Neural-network predictions for materials that may not exist.

At the ML-DFT-r2SCAN level, La3Si2In9 [No. 71] shows a Drude plasma frequency of 3.58 eV.

At the ML-r2SCAN+rVV10 with HSE06 band edges level, the TmOI(001) (P4/nmm)/SiO2(10-10) (P3_221) interface, lattice match 3 (remark: 4f levels left out) shows an Ev(film) - Ev(substrate) of 2.71 eV.

According to ML-r2SCAN+D3, amorphous Ge27S18Se55 (remark: a learned potential made the glass) has a predicted band gap excluding tail states of 1.89 eV.

At the ML-DFT-r2SCAN level, the (102) surface of TiWRe [P4mm] shows a surface formation energy of 3.37 J m⁻².